BaSe3 in P21212, (001) surface, from the bulk band edges by ML-HSE06 -> VBM depth below vacuum 6.12 eV
US2(SH)2 in Cmce, (111) surface, from the bulk band edges by ML-r²SCAN+rVV10 -> VBM depth below vacuum 5.75 eV
ZrSr$_2$O$_4$ in Pnma, (010) slab, from the bulk band edges by ML-HSE06 -> VBM depth below vacuum 5.74 eV
Bi$_4$As$_4$O$_{11}$S in Pc, (201) slab, from the bulk band edges by ML-HSE06 -> VBM depth below vacuum 5.84 eV
V$_2$Cu$_2$O$_7$ in C2/m, (10$\bar{1}$) slab, from the bulk band edges by ML-HSE06 -> VBM depth below vacuum 8.54 eV
FeHSe$_2$ in Pca2$_1$, (101) slab, from the bulk band edges by ML-r2SCAN -> VBM depth below vacuum 5.73 eV
CoFe$_2$V$_3$P$_6$O$_{24}$ in P1, (021) slab, from the bulk band edges by ML-r2SCAN -> VBM depth below vacuum 6.21 eV
Ti$_2$Ag$_2$P$_2$S$_{11}$ in Pnma, (112) slab, from the bulk band edges by ML-HSE06 -> VBM depth below vacuum 6.26 eV
KW2O2F7 in C2/c, (001) surface, from the bulk band edges by ML-r²SCAN+U+rVV10 -> VBM depth below vacuum 6.24 eV
ordered ThSiSe$_{1.6}$S$_{2.4}$ in P2$_1$, (12$\bar{2}$) slab, from the bulk band edges by ML-r²SCAN+rVV10 -> VBM depth below vacuum 6.20 eV
Tl$_3$SbO$_4$ in P6$_3$, (10$\bar{1}$0) slab, from the bulk band edges by ML-r2SCAN -> VBM depth below vacuum 5.43 eV
TiSn4O10 in P-1, (01-2) surface, from the bulk band edges by ML-r2SCAN -> VBM depth below vacuum 8.05 eV
C2H5RbN3O3IS2 in P-1, (010) surface, from the bulk band edges by ML-HSE06 -> VBM depth below vacuum 6.22 eV
cesium magnesium bromide (CsMgBr₃) in P6₃/mmc, (101̄0) face, from the bulk band edges by ML-r²SCAN+rVV10 -> VBM depth below vacuum 6.03 eV
Ca$_2$SrGe$_3$O$_9$ in P$\bar{1}$, ($\bar{1}$11) slab, from the bulk band edges by ML-r2SCAN -> VBM depth below vacuum 7.15 eV
PrTlS$_2$ in R$\bar{3}$m, (10$\bar{1}$10) slab, from the bulk band edges by ML-r²SCAN+rVV10 (remark: 4f levels left out) -> VBM depth below vacuum 4.60 eV
In$_2$Zn$_{12}$B$_{20}$Te$_3$O$_{42}$ in I$\bar{4}$3m, (110) slab, from the bulk band edges by ML-HSE06 -> VBM depth below vacuum 7.73 eV
Sr2SmSbO6 in P21/c, (10-1) surface, from the bulk band edges by ML-r2SCAN (remark: 4f levels left out) -> VBM depth below vacuum 6.08 eV
SiS2 in Ibam, (210) surface, from the bulk band edges by ML-HSE06 -> VBM depth below vacuum 6.93 eV
Ba2OAtF in C2/m, (51-1) surface, from the bulk band edges by ML-r2SCAN -> VBM depth below vacuum 4.49 eV
SiC$_2$H$_4$F$_4$ in P$\bar{1}$, (011) slab, from the bulk band edges by ML-r²SCAN+rVV10 -> VBM depth below vacuum 7.54 eV
FeMnRaF$_7$ in P2$_1$/c, (010) slab, from the bulk band edges by ML-HSE06 -> VBM depth below vacuum 7.11 eV
Tl2(IO3)3 in P-1, (11-1) surface, from the bulk band edges by ML-HSE06 -> VBM depth below vacuum 7.03 eV
MgY$_2$SiO$_6$ in P2$_1$/c, (100) slab, from the bulk band edges by ML-HSE06 -> VBM depth below vacuum 7.47 eV
Ti$_2$PbSe$_6$ in C2/m, (010) slab, from the bulk band edges by ML-r2SCAN -> VBM depth below vacuum 5.48 eV
ordered Mg$_{0.25}$Zn$_{0.75}$Se in P$\bar{4}$3m, (110) slab, from the bulk band edges by ML-HSE06 -> VBM depth below vacuum 6.45 eV
quadruple perovskite Fe$_4$Cu$_3$GdO$_{12}$, (100) slab, from the bulk band edges by ML-r²SCAN+U -> VBM depth below vacuum 6.67 eV
YInTe2 in R3m, (11-20) surface, from the bulk band edges by ML-HSE06 -> VBM depth below vacuum 3.89 eV
InMgCaSiAs in P3m1, (0001) slab, from the bulk band edges by ML-HSE06 -> VBM depth below vacuum 3.23 eV
Zn$_2$Rb$_2$Ca$_3$As$_4$ in P$\bar{3}$m1, (01$\bar{1}$2) slab, from the bulk band edges by ML-HSE06 -> VBM depth below vacuum 3.11 eV
Ba$_2$GeO$_4$ in P2$_1$/c, (001) slab, from the bulk band edges by ML-HSE06 -> VBM depth below vacuum 5.09 eV
Ta$_3$LaBa$_2$O$_{11}$ in Immm, (103) slab, from the bulk band edges by ML-r2SCAN -> VBM depth below vacuum 5.89 eV